Task: estimate the ML-DFT-HSE06 result for an aluminum interstitial (Al_i) in orthorhombic AlB3O6 (aluminium metaborate) (space group Pnma, No. 62) (remark: further charges may be stable).
Answer: transition level above valence band (+1/0) 5.9 eV

Task: estimate the ML-r2SCAN+rVV10 result for Mo(110) on a Bi2O3(−101) substrate (remark: this method failed a lab check).
Answer: work of separation 2.1 J/m²

Task: estimate the ML model of a learned potential result for amorphous La61Al24Si15 oxide.
Answer: density 5.1 g/cm³

Task: estimate the ML-RPBE result for the (11-20) surface of Hf6TiN8 (space group P63mc).
Answer: adsorption energy of H by RPBE -0.8 eV

Task: estimate the ML-DFT-HSE06 result for KNaMgBr4 (space group Imma).
Answer: estimated band gap 5.1 eV

Q: What does ML-r2SCAN with HSE06's shift give for amorphous Hf69Sr20Ti11 oxide (remark: a learned potential made the glass; this method failed a lab check)?
A: The estimated Tauc gap is 4.6 eV.

Q: What does an ML model of a dielectric-dependent hybrid+SOC give for Sr0.5Pb0.5HfO3/BaTiO3 grown on PbHf0.25Sn0.75O3(001) (remark: this method failed a lab check)?
A: The hole barrier from the first layer into the second is 0.4 eV.

Task: estimate the ML-r2SCAN+rVV10 result for a neutral gallium vacancy (VGa) in monoclinic Ga4La3Si4 (space group P2/m, No. 10) (Ga-rich).
Answer: defect formation energy 1.0 eV

Q: What does ML-DFT-HSE06 give for a cobalt atom occupying a zinc lattice site (CoZn) in stannite InZn2CuSe4 (remark: further charges may be stable)?
A: The transition level above valence band (0/-1) is 1.7 eV.

Task: estimate the ML-DFT-r2SCAN result for rhombohedral AlTl2CaON3 (space group R3m, No. 160).
Answer: estimated band gap 0.3 eV

Q: What does ML-DFT-r2SCAN give for tetragonal Ca2BaSi2 (space group I4/mmm, No. 139)?
A: The plasma frequency is 1.3 eV.

Task: estimate the ML-DFT-r2SCAN result for amorphous Ga2O3–La2O3 (76 mol% Ga2O3, 24 mol% La2O3) (remark: a learned potential made the glass).
Answer: estimated gap with tail states 3.5 eV

Task: estimate the ML model of a learned potential result for amorphous Al0.86Y0.14O1.31N0.13.
Answer: density 3.3 g/cm³

Task: estimate the ML-r2SCAN+U result for orthorhombic Mn2SrO4 (space group Pbcm, No. 57).
Answer: bulk modulus 116 GPa

Q: What does ML-DFT-r2SCAN give for rhombohedral In4ScN5 (space group R3m, No. 160)?
A: The static permittivity is 14.

Task: estimate the ML-DFT-r2SCAN result for cubic Sn3NiMn6Li2 (space group F-43m, No. 216).
Answer: shear modulus 42 GPa